Machine-learning estimates, not calculations

## I4/m Ti4O5(101)/Fm-3m PbSe(110) interface
surrogate r2SCAN+rVV10 results
remark: this method failed a lab check: work of separation
work of separation: 1.7 J/m²

## P63/mcm Ti5Si3(0001) on P63/m Sr3GaN3(0001)
surrogate r2SCAN+rVV10 results
remark: this method failed a lab check: work of separation
work of separation: 2.8 J/m²

## P6_3/mmc Ti3Al(10-10)/Pnma GaO2H(100) interface
surrogate r2SCAN+rVV10 results
remark: this method failed a lab check: work of separation
work of separation: 3 J/m²

## Pm-3m SrHg(100)/P6_3/mmc Co(0001) interface
surrogate r2SCAN+rVV10 results
work of separation: 2.3 J/m²